{"formula": "Bi(0001) on B2O3(01−11) (trigonal boria structure)", "xc": "ML-r2SCAN+rVV10 with HSE06 band edges", "electron barrier [eV]": 2.92}
{"formula": "Pb(111)/SiO2(100) (rutile structure) interface", "xc": "ML-r2SCAN+rVV10 with HSE06 band edges", "electron barrier [eV]": 1.69}